Estimates, from a fitted model

# ML-estimated Debye temperature [K]; ML-estimated melting point [K]; ML-estimated thermal conductivity κ [W/(m K)]; ML-estimated nanoindentation hardness [GPa]; ML-estimated elastic modulus E [GPa]
LaNi2Si2C = 440 1731 21 7.8 195
Sr-Pt compound Sr3Pt = 150 1108 10 0.87 24.7
Co2AlC (cobalt aluminum carbide) = 540 1645 26 7.9 235
K2CuCl4 = 190 670 1.2 0.85 20.2
Sr3InBr3F6 = 240 1165 1.0 1.52 56
Nb6Co2Ni3CO22 = 500 1625 2.2 7.8 180
K-Zn-Bi compound KZnBi = 170 911 2.1 1.16 36.7
Y-Tb compound Y7Tb3 = 210 1572 9 0.50 58